Within ML-r2SCAN+rVV10, glassy As20Ge39Se41 (remark: a learned potential made the glass) is found to have a mass density ρ_m of 4.7 g/cm³.